# Approximate values from a learned model for possibly hypothetical materials (not first-principles results)

Task: estimate the ML-r2SCAN result for LaErAl6 in P-6m2.
Answer: enthalpy of formation -0.43 eV atom⁻¹

Q: What does an ML model of a learned potential give for amorphous Ta24Ge3S73?
A: The mass density is 4.18 g/cm3.

Task: estimate the ML-HSE06 result for Ag2Al2TeS3 in P-1.
Answer: ion-clamped dielectric constant 5.56

Task: estimate the ML-r2SCAN result for a (0 0 1)-oriented Mg2AlN2I surface in C2/c.
Answer: valence band maximum below the vacuum level 5.25 eV

Q: What does ML-HSE06 give for a missing O atom in Gd2Na2O2TeS in P4mm (remark: further charges may be stable)?
A: The E(+1/0) - E_VBM is 2.05 eV.

Q: What does ML-r2SCAN give for Mg2B25 in P-4n2?
A: The intrinsic resistivity at 300 K is 41.1 uOhm cm.

Q: What does ML-r2SCAN+rVV10 give for C10H12Nb2O8S2 in P-1?
A: The predicted energy band gap is 2.28 eV.

Task: estimate the ML-r2SCAN result for a-La0.89Hf0.11O1.131N0.283 (remark: a learned potential made the glass).
Answer: zero-frequency dielectric constant 27.0

Task: estimate the ML-r2SCAN+rVV10 result for C12H22CdO2N4S2 in P-1.
Answer: electron effective mass m* 5.8 m_0

Task: estimate the ML-r2SCAN result for a neutral missing Ta atom in Cu6TaVS8 in P-4m2 (Ta-rich).
Answer: formation energy 6.11 eV

Q: What does ML-r2SCAN+rVV10 give for the Ir(100)/single-layer BiOI junction?
A: The unrelaxed work of separation W_sep is 0.97 J m-2.

Q: What does ML-r2SCAN+rVV10 give for SrSc11Ag3Te19 in P-3c1 (at 300 K)?
A: The κL (isotopically pure) is 0.88 W/mK.

Task: estimate the ML-r2SCAN result for Ba5AgP in P21/m.
Answer: shear modulus G 5.8 GPa

Q: What does ML-r2SCAN+rVV10 give for amorphous Fe50P33Nb17 oxide (remark: a learned potential made the glass)?
A: The formation energy is -2.45 eV atom⁻¹.

Task: estimate the ML model of the study of adsorption in HSE06 (starting from r2SCAN's structures) result for a (0001)-oriented NiSn surface in P6/mmm.
Answer: hydrogen adsorption energy calculated with the HSE06 hybrid functional -0.86 eV

Q: What does ML-r2SCAN give for a (1 0 3)-oriented FeRu4Al3 surface in P4/mmm?
A: The surface formation energy is 2.66 J m-2.